Approximate values: calculated results with some random noise added.

Estimated top of the highest hop in which the guest moves for diffusion of the Al_W-v_W complex in wolfram (approximate r²SCAN): 1.2 eV.
The approximate r2SCAN+rVV10 with HSE06 band edges value of the electron barrier from the lower sheet into the upper for a MoₓW₁₋ₓSe₂ (x = 0.75)/MoSTe heterobilayer is -0.55 eV.
The approximate r²SCAN segregation energy (from the interior of GaAs) for the In-on-Al or In-on-Ga substitutional defect at the interface of Al₀.₅Ga₀.₅As on (001) GaAs (incorporated dose: 1.56x10^14 at/cm2) is about 0.0 eV.
Note that the approximate HSE binding energy (positive if they attract) (v_O(0) + H_i(+1) → v_O–H_i(+1)) for a missing O atom next to interstitial H in rutile stannic oxide (remark: the atom fills the vacancy) is about 0.88 eV.
Checked the approximate HSE transition level above valence band (+1/0) for N on As's site next to Sn on Ga's site in zinc-blende GaAs (F-43m) and got about 0.79 eV.
Property: activation energy of diffusion; system: diffusion of the Zr_Mo-v_Mo complex in molybdenum; approximate r²SCAN value: 4.0 eV.
For a system consisting of B incorporated on the Mg sublattice next to a missing Mg atom in magnesia (remark: at or just beyond a band edge in HSE06), the approximate HSE transition level above valence band (-1/-3) is 6.42 eV.
Method: approximate r²SCAN; property: energy relative to the main interface site (in place of Ge, in the third atomic layer of Si0.75Ge0.25); structure: In in place of Ge or Si at the interface of Si on Si0.75Ge0.25(001) (1.66×10¹⁴ per cm²) (remark: the alloy is an ordered stand-in); value: 0.00 eV.
What does approximate r²SCAN give for the migration barrier (in all three dimensions) of diffusion of the Ti_Ga-v_Ga complex in gallium(III) phosphide (2- charge state)? about 0.9 eV.
For Re in Ni at 450 K, the approximate r²SCAN segregation energy at the deepest site is about -0.2 eV.
Modelling Fe incorporated on the Ga sublattice next to In incorporated on the Ga sublattice in gallium(III) nitride with approximate HSE, one finds that the binding energy (positive if they attract) (between neutral defects) is -0.1 eV.
Applied to P4mm BaTiO3(100) on Pn-3m Cu2O(110), approximate r2SCAN+rVV10 with HSE06 band edges gives the valence offset (film less substrate) as -2.1 eV.
Approximate r²SCAN | diffusion of the O_F-v_F complex in fluorite-type calcium difluoride (Fm3̄m, neutral charge state) | migration barrier (in all three dimensions) | 1.11 eV
The metastable transition level below conduction band (-1/-2) obtained with approximate HSE for Be on Ga's site next to a vacancy of Sb in zinc-blende GaSb (F-43m) (remark: the host may rearrange around Be_Ga–v_Sb(-2)) is 0.27 eV.
Applied to ScOBr on WS2 (remark: this method failed a lab check: barrier for holes), approximate r2SCAN+rVV10 with HSE06 band edges gives the hole barrier from the lower sheet into the upper as 2.08 eV.
Here the segregation energy (from the interior of GaN) for the Sc-on-Ga or Sc-on-In substitutional defect at the interface of In₀.₂₅Ga₀.₇₅N on (0001) GaN (incorporated dose: 2.85x10^14 at/cm2) (remark: a nearly equal site gives another shift) is given by approximate HSE as about -0.15 eV.
